Approximate values from a learned model for real and hypothetical materials

When the interface of InxAl1−xAs (x = 0.75) with InxAl1−xAs (x = 0.4375) (substrate: GaSb(110)) is calculated with ML-HSE06 + spin-orbit coupling (remark: this method failed a lab check), the band offset CBM(In0.4375Al0.5625As) − CBM(In0.75Al0.25As) is 0.3 eV. We ran ML-DFT-HSE06 on the point defect Li_Mn in CuMn2S3 (Ibam) (remark: further charges may be stable) and found that its E(0/1−) - E_VBM is 0.2 eV. When La4CoOs (I-42d) is calculated with ML-DFT-r2SCAN, the heat of formation is 0.0 eV per atom. We ran ML-DFT-r2SCAN on Ba4Sr2NbSn4N6 (I41/a) and found that its room-temperature resistivity is 74 μΩ cm. When the point defect Sr_K in RbKSiSe3 (C2/m) (optimal growth conditions for forming the defect) is calculated with ML-r²SCAN+rVV10 with HSE06 band edges (remark: further charges may be stable), the midgap formation energy is 0.5 eV. When a (112) slab of KAlSi (P4/nmm) is calculated with ML-DFT-r2SCAN, the workfunction is 2.7 eV. We ran ML-DFT-r2SCAN on Ba2V2O7 (P212121) and found that its total (electronic + ionic) dielectric constant is 12. We ran ML-RPBE on a (10-10) slab of Zr2Te3 (P63/mmc) and found that its DFT (RPBE) adsorption energy for H* is -0.7 eV. We ran ML-DFT-r2SCAN on one gold and one calcium atom with their lattice sites swapped in CaAu3Ga (Pa-3) (charge: 0) and found that its site-exchange energy for two neighboring atoms is 1.6 eV. We ran ML-DFT-HSE06 on CsZnScTe2Se (P-1) and found that its electronic dielectric constant is 6.0. We ran ML-DFT-r2SCAN on La5VInAs2Pt2 (P6222) and found that its heat of formation is -1.1 eV per atom. When a cobalt sulfarsenide (010)/YCuS2(100) heterostructure is calculated with ML-r²SCAN+rVV10 with HSE06 band edges, the band offset VBM(CoAsS) − VBM(YCuS2) is 0.1 eV. We ran ML-r²SCAN with hybrid band edges on amorphous Y0.8Si0.2O1.6 on AlGaAs2 (remark: a learned potential made the glass; this method failed a lab check) and found that its band offset CBM(Y0.8Si0.2O1.6) − CBM(AlGaAs2) is 1.5 eV. We ran ML-r²SCAN+rVV10 on CsZrS2Br (P21/m) and found that its electron band mass is 1.0 m0. We ran ML-DD-RSH-CAM on W on Ta's site in Mg2TaN3 (C2/m) (remark: further charges may be stable) and found that its E(1+/0) - E_VBM is 1.8 eV. We ran ML-r²SCAN+rVV10 on BaPr2Lu2O7 (Cmc21) and found that its electron band mass is 1.2 m0.